Neither calculated nor measured, every value below is a machine-learned model's estimate of what the named method would find. Some random noise has been added.

Density functional theory with estimated DFT (r2SCAN) puts the segregation energy for the Bi_Ge substitutional defect at the interface of Ge(110) with an overlayer of VGe2 (remark: an idealized interface) at -1.2 eV.
The segregation energy (best interface site versus semiconductor bulk, negative values favour pile-up) for an interstitial F atom sitting between the CaAl2 film and the Si(111) surface (remark: an idealized interface), according to estimated DFT (r2SCAN), is -3.68 eV.
Using estimated DFT (r2SCAN), we find that the interfacial segregation energy (energy at the preferred interface site, taking the semiconductor interior as zero) for ScB12 on Ge(110) with interstitial Ag at the interface (remark: an idealized interface) is about -2.0 eV.
Density functional theory with estimated DFT (r2SCAN) puts the interface segregation energy (referenced to the dopant inside the semiconductor, negative if the best interface site attracts it) for the B-on-Ge substitution placed at the YC2-on-Ge(111) interface (remark: an idealized interface) at -0.3 eV.
In estimated DFT (r2SCAN), the dopant segregation energy (positive if the dopant prefers the semiconductor interior to every interface site) associated with an interstitial B atom placed at the ZrW2-on-Si(100) interface (remark: an idealized interface) is about -3.81 eV.
When Sn at a site normally held by Si at the interface of Si(100) with an overlayer of ScRh (remark: an idealized interface) is treated with estimated DFT (r2SCAN), the energy of segregation (dopant at the optimal interface site minus dopant in the semiconductor) is about -0.6 eV.
For the dopant segregation energy for an interstitial Nb atom at the interface of SiGe(100) with an overlayer of Sr (remark: an idealized interface), the estimated DFT (r2SCAN) value is about -0.9 eV.
Turning to the Re/Si(111) heterointerface hosting one C atom in an interstitial position (remark: an idealized interface), the estimated DFT (r2SCAN) energy of segregation (dopant at the optimal interface site minus dopant in the semiconductor) amounts to -2.1 eV.
Based on estimated DFT (r2SCAN), the energy of segregation (dopant at the optimal interface site minus dopant in the semiconductor) for Sn on a host lattice site at the Si(111) face beneath a layer of Ti3Pt5 (relaxed from COD 1522192) (remark: an idealized interface) is estimated at -0.54 eV.
The table lists the estimated DFT (r2SCAN) best-site segregation energy for interstitial Al at the plane of contact between Os and Si(110) (remark: an idealized interface) as -1.98 eV.
Modelling C at a site normally held by Si at the buried interface of IrO2-covered Si(110) (remark: an idealized interface) with estimated DFT (r2SCAN), one finds that the segregation energy (energy change on moving the dopant from inside the semiconductor to its most stable interface site) is -1.0 eV.
Our estimated DFT (r2SCAN) estimate of the bulk-to-interface segregation energy for substitutional Sb on the Si site at an interface site in the VGe2 (CrSi2 type)/Si(100) stack (remark: an idealized interface) is about -0.97 eV.
Estimated DFT (r2SCAN) predicts the dopant segregation energy (positive if the dopant prefers the semiconductor interior to every interface site) for interstitial Ag where a-HfO2 meets Si(100) (remark: an idealized interface; a learned potential made the glass) to be -1.3 eV.
